Rough figures, taken from calculations and perturbed at random

approximate HSE06 gives a C_O-Va_O pair in alpha-Al2O3 (remark: C_O–v_O(+6) can rearrange into a lower defect; the host may rearrange around C_O–v_O(+6); C_O–v_O(+6) may not be converged; C_O–v_O(+5) can rearrange into a lower defect; C_O–v_O(+5) may not be converged) a (5+/6+) transition level above the valence band of 0.93 eV. approximate HSE06 gives Y on Hf's site next to a vacancy of O in HfO2 [Pca21] a (+/2+) double donor level above the valence band of 0.53 eV. approximate HSE06 gives N on O's site in ZrSiO4 [I41/amd] (remark: N_O(+5) can rearrange into a lower defect; N_O(+5) may not be converged; the host may rearrange around N_O(+4); the host may rearrange around N_O(+5)) a (4+/5+) transition level above the valence band of 0.92 eV.